Surrogate-model predictions

We ran ML-estimated r2SCAN+rVV10 on HfTe₅(010) covered by Hf₂Si(101) and found that its ideal work of separation is 1.4 J m⁻². When Ir(111) on CaWO₄(112) (scheelite type) is calculated with ML-estimated r2SCAN+rVV10 (remark: this method failed a lab check: a work of adhesion's change between two substrates), the ideal work of separation is 0.81 J m⁻². When NdSe(100) covered by NbAu₂(11-20) is calculated with ML-estimated r2SCAN+rVV10, the ideal work of separation is 2.08 J m⁻². We ran ML-estimated r2SCAN+rVV10 on DyNiSb(110) covered by HoN(100) and found that its ideal work of separation is 1.24 J m⁻². We ran ML-estimated r2SCAN+rVV10 on LaCuO₂(01-12) covered by BaAg₂(011) (remark: this method failed a lab check: work of separation) and found that its ideal work of separation is 0.81 J m⁻². When K₂Te(111) covered by ThP(100) is calculated with ML-estimated r2SCAN+rVV10 (remark: this method failed a lab check: work of separation), the ideal work of separation is 0.29 J m⁻². When YGe(001) covered by MgPd(111) is calculated with ML-estimated r2SCAN+rVV10, the ideal work of separation is 2.57 J m⁻². When NaHoS₂(10-14) covered by CuAu(001) is calculated with ML-estimated r2SCAN+rVV10 (remark: this method failed a lab check: work of separation), the ideal work of separation is 1.47 J m⁻². When RbHoS₂(10-14) covered by Pd(100) is calculated with ML-estimated r2SCAN+rVV10 (remark: this method failed a lab check: work of separation), the ideal work of separation is 1.53 J m⁻². We ran ML-estimated r2SCAN+rVV10 on BeSiN₂(010) covered by SrGd₂O₄(001) and found that its ideal work of separation is 2.11 J m⁻². When Pt₂B(0001) covered by LuRh₂(111) is calculated with ML-estimated r2SCAN+rVV10, the ideal work of separation is 4.24 J m⁻². We ran ML-estimated r2SCAN+rVV10 on P63/mmc Ru(0001) on P63mc CdS(0001)A (remark: this method failed a lab check: work of separation) and found that its ideal work of separation is 2.22 J m⁻². When P63/mmc Ti2AlC(0001) on P6/mmm MgB2(0001) is calculated with ML-estimated r2SCAN+rVV10, the ideal work of separation is 8.27 J m⁻². We ran ML-estimated r2SCAN+rVV10 on monoclinic MoO₂(010) covered by NbB₂(11-20) and found that its ideal work of separation is 2.32 J m⁻². When WN(0001) covered by hexagonal Co(10-10) is calculated with ML-estimated r2SCAN+rVV10, the ideal work of separation is 5.85 J m⁻². When NaBr(100) covered by Ag₂SO₄(001) is calculated with ML-estimated r2SCAN+rVV10, the ideal work of separation is 0.54 J m⁻². When TiO₂(101) [I4₁/amd] covered by InNbO₄(110) is calculated with ML-estimated r2SCAN+rVV10, the ideal work of separation is 1.26 J m⁻². We ran ML-estimated r2SCAN+rVV10 on HfW₂(111) covered by Ac(111) and found that its ideal work of separation is 3.06 J m⁻². We ran ML-estimated r2SCAN+rVV10 on Pm-3m SmRh(111) on Pm-3m SrZrO3(110) (remark: this method failed a lab check: work of separation) and found that its ideal work of separation is 1.78 J m⁻². We ran ML-estimated r2SCAN+rVV10 on Pm-3m TiRu(111) on P-3m1 NiTe2(0001) and found that its ideal work of separation is 2.64 J m⁻². We ran ML-estimated r2SCAN+rVV10 on ZnTiO₃(10-14) covered by TaSb₂(001) (remark: this method failed a lab check: work of separation) and found that its ideal work of separation is 1.83 J m⁻². We ran ML-estimated r2SCAN+rVV10 on LaPb₃(110) covered by TiAl(101) and found that its ideal work of separation is 1.84 J m⁻². We ran ML-estimated r2SCAN+rVV10 on NbP(101) covered by Cu₆Sn₅(001) and found that its ideal work of separation is 2.5 J m⁻². When Fd-3m LaMg2(100) on P4/mmm NbRu(101) is calculated with ML-estimated r2SCAN+rVV10, the ideal work of separation is 2.83 J m⁻². We ran ML-estimated r2SCAN+rVV10 on P4/nmm BiOCl(001) on Fm-3m LiCl(100) and found that its ideal work of separation is 0.19 J m⁻². We ran ML-estimated r2SCAN+rVV10 on I4/mcm W5Si3(100) on P6/mmm SrPd5(11-21) and found that its ideal work of separation is 3.42 J m⁻². We ran ML-estimated r2SCAN+rVV10 on P42/mnm MoO2(100) on Pm-3m Ti3AlC(100) and found that its ideal work of separation is 2.75 J m⁻². When GaAs(110) covered by YSi(010) is calculated with ML-estimated r2SCAN+rVV10 (remark: this method failed a lab check: work of separation), the ideal work of separation is 1.42 J m⁻². We ran ML-estimated r2SCAN+rVV10 on Pd₇Se₄(010) covered by DyH₂(110) and found that its ideal work of separation is 2.66 J m⁻². When V(110) on LiYF4(112) (scheelite structure) is calculated with ML-estimated r2SCAN+rVV10 (remark: this method failed a lab check: a work of adhesion's change between two substrates), the ideal work of separation is 0.82 J m⁻². We ran ML-estimated r2SCAN+rVV10 on Fd-3m NdPt2(100) on F-43m CuBr(100) (remark: this method failed a lab check: work of separation) and found that its ideal work of separation is 2.06 J m⁻². We ran ML-estimated r2SCAN+rVV10 on CsAgO(110) covered by TaS₂(0001) (remark: this method failed a lab check: work of separation) and found that its ideal work of separation is 0.49 J m⁻².